Neither calculated nor measured, every value below is a machine-learned model's estimate of what the named method would find. Some random noise has been added.

Next is a single Al interstitial and a single C atom replacing Zn side by side in ZnTe, where ML-HSE06 puts the binding energy (neutral pair relative to its separate neutral parts, positive if bound) at 2.7 eV.
Turning to Ru(0001) deposited over O at an areal density of 10.4 nm^-2 on O-ended PdCoO2(0001) (delafossite structure) (remark: this method has passed no lab check, and failed one on pairs that react), the ML-r2SCAN+rVV10 work of separation amounts to about 0.41 J/m2.
The predicted neutral-interstitial binding energy for silicon containing an interstitial Cr atom attached to a vacancy decorated with three Al on adjacent substitutional sites, using ML-HSE06, is about 2.6 eV.
As for an interstitial Cl atom sitting between the Al film and the Ge(111) surface (remark: an idealized interface), the best-site segregation energy with ML-r2SCAN comes out at -2.2 eV.
We report the ML-r2SCAN energy of segregation (dopant at the optimal interface site minus dopant in the semiconductor) for the Na_i defect at the interface that SiGe(110) forms with TiAl (remark: an idealized interface) as -1.7 eV.
Based on ML-r2SCAN, the solute segregation energy (energy with the dopant at its preferred interface site less that with it in the semiconductor) for interstitial B at an interface site in the TiN/SiGe(001) stack (remark: an idealized interface) is estimated at -4.0 eV.
For In(101) on ScPO4(100) (zircon structure) with F at 1.00 monolayer coverage trapped beneath the film (remark: this method failed a lab check: a work of adhesion's change between two substrates), ML-r2SCAN+rVV10 gives the separation energy per unit area (after relaxation, impurity kept on the side that minimizes the energy) as 1.0 J/m2.
[ML-HSE06] The pair binding energy (energy of the isolated neutral defects minus that of the neutral pair) for CeO2 (Fm-3m) containing substitutional Sb on the O site and one W atom in an interstitial position as nearest neighbours is 1.30 eV.
Modelling the interface between In(101) and TiSi(001) (FeB structure) containing 9.3 atoms/nm² of Cl (remark: this method has passed no lab check, and failed one on pairs that react) with ML-r2SCAN+rVV10, one finds that the impurity-modified work of separation is 0.75 J/m2.
In this work, the bulk-to-interface segregation energy for the Fe_i defect at an interface site in the YGe (CrB type)/SiGe(001) stack (remark: an idealized interface) at the ML-r2SCAN level is about -1.8 eV.
Question: For Bi occupying one Ge site and Zr at an interstitial site side by side in Ge (Fd-3m), what is the neutral-pair binding energy in ML-HSE06? Answer: 0.1 eV.
Next is substitutional B at the buried interface of AuCu (relaxed from COD 9004223)-covered Ge(110) (remark: an idealized interface), where ML-r2SCAN puts the minimum segregation energy (interface minus semiconductor interior, at the most favourable site) at about -0.60 eV.
For a system consisting of an overlayer of CuPd(110) on spinel-type ZnGa2O4(001) with 5.8 atoms/nm² of Al at the buried interface (remark: this method failed a lab check: a work of adhesion's change between two substrates), the ML-r2SCAN+rVV10 work of adhesion (energy per area to part the interface into relaxed surfaces, leaving the impurity where the energy is lower) is 2.42 J/m².
The neutral-pair binding energy that ML-HSE06 assigns to a pair of adjacent defects in monolayer WSe2 comprising the W adatom and a single W adatom is 1.4 eV.
